Machine-learning estimates, not calculations

Compound  Method  Remark  Interface separation energy [J/m2]
BaCO3 (100) covered by Ti2AlN (0001)  ML-predicted r2SCAN+rVV10  this method failed a lab check: work of separation  1.43
BaS (100) covered by AlN (10-10)  ML-predicted r2SCAN+rVV10  -  0.8
Mo2B (001) covered by Zr3Ge (100)  ML-predicted r2SCAN+rVV10  -  4.19
FeP2 (101) covered by CaTiO3 (010)  ML-predicted r2SCAN+rVV10  -  1.84